crystal & space group & method & result \\
\hline
Li3Ca4ScRh2 & I4mm & ML-r2SCAN meta-GGA & interband part of Im ε(ω) at a photon energy of 1 eV 28 \\
AgS$_4$ScZr & Imma & ML-r2SCAN meta-GGA & predicted a$_V$ (lowest direct gap) 2.7 eV \\